{"compound": "Al3Zn10Cr2Si5Mo5", "space_group": "I4/mmm", "method": "ML-r²SCAN", "shear modulus [GPa]": 95}
{"compound": "Eu2O3 (dieuropium trioxide)", "space_group": "R-3m", "method": "ML-r2SCAN+rVV10", "shear modulus [GPa]": 51}